Neural-network predictions for real and hypothetical materials:

ML-r²SCAN+rVV10 run on amorphous Ge21Si79 (remark: a learned potential made the glass) finished: mass density ρm = 3.97 g/cm3
ML-r²SCAN+rVV10 run on amorphous Ge46Se37As17 (remark: a learned potential made the glass) finished: mass density ρm = 4.81 g/cm3
ML-r²SCAN+rVV10 run on Sn-Ge-Te-S glass (27 at.% Ge, 24 at.% Te and 11 at.% S, balance Sn) (remark: a learned potential made the glass) finished: mass density ρm = 5.54 g/cm3
ML-r²SCAN+rVV10 run on germanium magnesium bismuth oxide glass (Ge0.84Mg0.08Bi0.08O1.88) (remark: a learned potential made the glass) finished: mass density ρm = 4.15 g/cm3
ML-r²SCAN+rVV10 run on amorphous Ca59Zr41 oxide (remark: a learned potential made the glass) finished: mass density ρm = 4.01 g/cm3
ML-r²SCAN+rVV10 run on amorphous Mg68Nb32 oxide (remark: a learned potential made the glass) finished: mass density ρm = 4.00 g/cm3
ML-r²SCAN+rVV10 run on AlLaON glass (35.8 at.% Al, 10.7 at.% La, 21.4 at.% O and 32.1 at.% N) (remark: a learned potential made the glass) finished: mass density ρm = 4.16 g/cm3
ML-r²SCAN+rVV10 run on Zr-Si-Ti-O glass (cation ratio Zr:Si:Ti = 61:34:5) (remark: a learned potential made the glass) finished: mass density ρm = 4.28 g/cm3
ML-r²SCAN+rVV10 run on HfTaSiON glass (19.4 at.% Hf, 11.5 at.% Ta, 2 at.% Si, 58.4 at.% O and 8.7 at.% N) (remark: a learned potential made the glass) finished: mass density ρm = 8.77 g/cm3
ML-r²SCAN+rVV10 run on lutetium aluminum silicon oxide glass (Al/(Lu+Al+Si) = 0.41, Si/(Lu+Al+Si) = 0.09) (remark: a learned potential made the glass) finished: mass density ρm = 6.42 g/cm3
ML-r²SCAN+rVV10 run on lanthanum tantalum aluminum gallium oxide glass (Ta/(La+Ta+Al+Ga) = 0.16, Al/(La+Ta+Al+Ga) = 0.07, Ga/(La+Ta+Al+Ga) = 0.05) (remark: a learned potential made the glass) finished: mass density ρm = 6.46 g/cm3
ML-r²SCAN+rVV10 run on silicon aluminum magnesium boron oxide glass (Si0.79Al0.08Mg0.07B0.06O1.86) (remark: a learned potential made the glass) finished: mass density ρm = 2.28 g/cm3
ML-r²SCAN+rVV10 run on Si-Te-Se glass (31 at.% Te and 18 at.% Se, balance Si) (remark: a learned potential made the glass) finished: mass density ρm = 3.75 g/cm3
ML-r²SCAN+rVV10 run on zirconium tantalum scandium oxide glass (Ta/(Zr+Ta+Sc) = 0.35, Sc/(Zr+Ta+Sc) = 0.15) (remark: a learned potential made the glass) finished: mass density ρm = 6.34 g/cm3
ML-r²SCAN+rVV10 run on Ge-doped TeO2 glass (14 cation % Ge) (remark: a learned potential made the glass) finished: mass density ρm = 5.44 g/cm3
ML-r²SCAN+rVV10 run on amorphous S62La33Ag5 oxide (remark: a learned potential made the glass) finished: mass density ρm = 4.15 g/cm3
ML-r²SCAN+rVV10 run on amorphous Sb24Ge9Se44Te23 (remark: a learned potential made the glass) finished: mass density ρm = 5.14 g/cm3
ML-r²SCAN+rVV10 run on Sb-Te-Ge-Si glass (22 at.% Te, 12 at.% Ge and 6 at.% Si, balance Sb) (remark: a learned potential made the glass) finished: mass density ρm = 5.79 g/cm3
ML-r2SCAN run on amorphous Zr71Cu21Ta8 (remark: a learned potential made the glass) finished: mass density ρm = 7.53 g/cm3
ML-r²SCAN+rVV10 run on La-Ga-O glass (cation ratio La:Ga = 51:49) (remark: a learned potential made the glass) finished: mass density ρm = 5.76 g/cm3
ML-r²SCAN+rVV10 run on amorphous Al47B24Si20Mo9 oxide (remark: a learned potential made the glass) finished: mass density ρm = 2.86 g/cm3
ML-r²SCAN+rVV10 run on hafnium bismuth niobium oxide glass (Bi/(Hf+Bi+Nb) = 0.27, Nb/(Hf+Bi+Nb) = 0.24) (remark: a learned potential made the glass) finished: mass density ρm = 7.95 g/cm3
ML-r²SCAN+rVV10 run on silicon lanthanum titanium oxide glass (La/(Si+La+Ti) = 0.27, Ti/(Si+La+Ti) = 0.18) (remark: a learned potential made the glass) finished: mass density ρm = 3.84 g/cm3
ML-r²SCAN+rVV10 run on amorphous Y55Sb45 oxide (remark: a learned potential made the glass) finished: mass density ρm = 5.55 g/cm3
ML-r²SCAN+rVV10 run on amorphous Zn62Zr20Ni18 oxynitride with 10% N (remark: a learned potential made the glass) finished: mass density ρm = 5.56 g/cm3
ML-r²SCAN+rVV10 run on amorphous Ti77Sc17Al6 oxide (remark: a learned potential made the glass) finished: mass density ρm = 3.89 g/cm3
ML-r²SCAN+rVV10 run on amorphous In63Sn22Ga9Zn6 oxide (remark: a learned potential made the glass) finished: mass density ρm = 6.65 g/cm3
ML-r2SCAN run on glassy Fe-Hf-Si (18 at.% Hf and 13 at.% Si, balance Fe) (remark: a learned potential made the glass) finished: mass density ρm = 9.15 g/cm3
ML-r²SCAN+rVV10 run on P-Te-Sb-Se glass (40 at.% Te, 15 at.% Sb and 3 at.% Se, balance P) (remark: a learned potential made the glass) finished: mass density ρm = 4.86 g/cm3
ML-r²SCAN+rVV10 run on amorphous Ti56Hf38Zr6 oxide (remark: a learned potential made the glass) finished: mass density ρm = 6.26 g/cm3
ML-r²SCAN+rVV10 run on amorphous Si62Y38 oxynitride with 47% N (remark: a learned potential made the glass) finished: mass density ρm = 3.86 g/cm3
ML-r²SCAN+rVV10 run on Sn-Si-O glass (cation ratio Sn:Si = 68:32) (remark: a learned potential made the glass) finished: mass density ρm = 5.09 g/cm3